Estimates for ideal, clean interfaces

When Fm-3m ZrC(100) on C2/c BiO2(11-1) is calculated with estimated r²SCAN+rVV10 (remark: this method failed a lab check: work of separation), the work of separation is 3.1 J/m². When Pd$_4$Se(100) on CuS$_2$(110) is calculated with estimated r²SCAN+rVV10, the work of separation is 2.4 J/m². When FeSn(10-10) on Ag$_3$Sn(100) is calculated with estimated r²SCAN+rVV10, the work of separation is 1.7 J/m². We ran estimated r²SCAN+rVV10 on TiGe$_2$(111) on wurtzite CuI(11-20) (remark: this method failed a lab check: work of separation) and found that its work of separation is 0.5 J/m². We ran estimated r²SCAN+rVV10 on the Ga(010)/Co-terminated FeSi-structured CoSi(111) interface (remark: this method has passed no lab check, and failed one on pairs that react) and found that its work of separation is 2.5 J/m². When Fd-3m MgCu2(111) on P-3m1 SrMg2Sb2(0001) is calculated with estimated r²SCAN+rVV10 (remark: this method failed a lab check: work of separation), the work of separation is 2 J/m². We ran estimated r²SCAN+rVV10 on Nb$_6$C$_5$(11-1) on ZrB$_2$(11-20) and found that its work of separation is 3.8 J/m². When FeNi(001) on CaMg$_2$Bi$_2$(10-11) is calculated with estimated r²SCAN+rVV10 (remark: this method failed a lab check: work of separation), the work of separation is 1.1 J/m². We ran estimated r²SCAN+rVV10 on La$_2$O$_2$S(0001) on Sr$_4$As$_2$O(001) and found that its work of separation is 0.7 J/m². We ran estimated r²SCAN+rVV10 on R-3m PtTe(0001) on R-3m CuRhO2(10-14) (remark: this method failed a lab check: work of separation) and found that its work of separation is 0.8 J/m². When Ti$_6$O(0001) on TaS$_2$(0001) is calculated with estimated r²SCAN+rVV10, the work of separation is 3.4 J/m². We ran estimated r²SCAN+rVV10 on F-43m YPtSb(110) on P42/mnm MnF2(100) and found that its work of separation is 1.4 J/m². When Pm-3m MgAu(110) on P4/mmm FePd(001) is calculated with estimated r²SCAN+rVV10, the work of separation is 3 J/m². When Mo$_3$Si(110) on Al$_2$TiO$_5$(010) is calculated with estimated r²SCAN+rVV10 (remark: this method failed a lab check: work of separation), the work of separation is 1.8 J/m². We ran estimated r²SCAN+rVV10 on Ti$_2$O(0001) on AlB$_2$(0001) and found that its work of separation is 7.4 J/m². We ran estimated r²SCAN+rVV10 on Fm-3m PaN(100) on R-3m MgCN2(01-12) (remark: this method failed a lab check: work of separation) and found that its work of separation is 0.9 J/m².